# Properties predicted by machine learning for materials that may not exist (not first-principles results)

At the ML-r2SCAN meta-GGA level, NbRh3Bi12 (No. 148) shows an estimated E_gap of 0.00 eV.

According to ML-r2SCAN+rVV10, La2Zr3O9 (No. 12) has a shear modulus of 82 GPa.

According to ML-r2SCAN meta-GGA, a single Rh ↔ Ru site swap in Rh2RuTe3 (No. 123) (charge: 0) has a formation energy of a pair of neighbouring anti-site defects of 0.16 eV.

According to ML-HSE06 hybrid DFT, Rb2MoO2F4 (No. 40) has an estimated E_gap of 5.24 eV.

At the ML-r2SCAN+rVV10 level, SrTiO3(110) on hexagonal MoS2(0001) (remark: this method failed a lab check) shows a work of separation per unit area of 0.33 J/m^2.

At the ML-HSE06 hybrid DFT level, a (0001) slab of TlCeSe2 (No. 166) (from the bulk band edges) shows an ionization potential (IP) of 4.09 eV.

At the ML model of the study of adsorption in HSE06+D4 (starting from r2SCAN's structures) level, a (110) slab of Mg2Sc7Ga15Ni15 (No. 225) shows a ΔE_ads(CO) at the HSE06-D4 level of -2.62 eV.

According to ML-r2SCAN+rVV10, Pb(001) on top of SrF2(110) (remark: this method failed a lab check) has an interface separation energy of 0.28 J/m^2.